Task: estimate the ML-r²SCAN+rVV10 result for Cu3Au(111) on InTaO4(010) (wolframite structure) (remark: this method failed a lab check).
Answer: ideal work of separation 1.20 J/m^2

Q: What does ML-r²SCAN+rVV10 give for I4/mmm TiAl3(101) on P21/c Mg3P2O8(011) (remark: this method failed a lab check)?
A: The ideal work of separation is 0.70 J/m^2.

Task: estimate the ML-DFT (r2SCAN) result for ruthenium disulfide (RuS2) [Pbca, orthorhombic].
Answer: shear modulus 116 GPa

Task: estimate the ML-DFT (r2SCAN) result for MnBiSn2 [P-3m1, trigonal].
Answer: ΔE_f 0.05 eV/atom

Task: estimate the ML-r²SCAN+rVV10 result for ordered CaBr0.5Cl1.5 [R-3m, rhombohedral].
Answer: electron effective mass m* 0.85 mₑ

Q: What does an ML model of a dielectric-dependent hybrid + SOC give for SrHf0.5Sn0.5O3/Sr0.5Pb0.5Zr0.5Sn0.5O3 on KNb0.5Sb0.5O3(001) (remark: this method failed a lab check)?
A: The VBO (first layer relative to the second layer) is -1.21 eV.

Q: What does an ML model of a dielectric-dependent hybrid + SOC give for Ba0.5Ca0.5Hf0.25Sn0.75O3/LaSc0.75Y0.25O3 on PbSnO3(001) (remark: this method failed a lab check)?
A: The CBO (second layer relative to the first layer) is 2.01 eV.

Q: What does ML-DFT (r2SCAN) give for LuY7O12 [I2_12_12_1, orthorhombic]?
A: The electronic contribution to the dielectric constant from r2SCAN is 3.75.

Q: What does ML-r²SCAN+rVV10 with HSE06 band edges give for yttrium on the selenium site (Y_Se) in tungsten sulfoselenide (WSeS) [P-6m2, hexagonal] (optimal growth conditions for forming the defect) (remark: further charges may be stable)?
A: The formation energy (E_F = E_g/2) is 3.73 eV.

Task: estimate the ML-DFT (r2SCAN) result for BaMg2Ga [P4/nmm, tetragonal].
Answer: ΔE_f -0.25 eV/atom

Q: What does ML-r²SCAN with HSE06 band edges give for aluminum on the magnesium site (Al_Mg) in Mg4Nb2O9 [P-3c1, trigonal] (remark: further charges may be stable)?
A: The (+/0) level relative to the valence band maximum is 4.38 eV.

Task: estimate the ML-DFT (r2SCAN) result for the (011) surface of KBa3Al5SeO12Pt [P2].
Answer: surface energy σ 1.04 J/m^2

Task: estimate the ML-DFT (r2SCAN) result for Ge2Se3SO12 [C2].
Answer: hole mass 9.4 mₑ

Task: estimate the ML-r²SCAN+rVV10 with HSE06 band edges result for Fm-3m TiN(100) on F-43m AlSb(100) (remark: this method failed a lab check).
Answer: n-type SBH 1.17 eV

Q: What does ML-r²SCAN+rVV10 give for the (11-20) surface plane of ScU2BiIr2O14 [P3m1, trigonal]?
A: The work function φ is 6.04 eV.

Q: What does ML-r²SCAN+rVV10 with HSE06 band edges give for magnesium on the indium site (Mg_In) in CuInGeSe4 [I-4, tetragonal] (optimal growth conditions for forming the defect) (remark: further charges may be stable)?
A: The formation energy (E_F = E_g/2) is 0.32 eV.